According to ML-r2SCAN with HSE06 band edges, a vacancy on the Ni sublattice in NiFrSbSe3 (space group No. 19) (at the defect's most favorable μ limit) (remark: further charges may be stable) has a midgap formation energy of 1.01 eV.
According to ML-r²SCAN, Rh6P (space group P21/c) has a bulk modulus B of 251 GPa.
According to ML-r2SCAN+rVV10, In3Na2RbI6 (space group No. 12) has a mh* of 1.28 m_0.
At the ML-HSE level, Ta5Be12Bi28 (space group P3m1) shows an estimated band gap of 0.00 eV.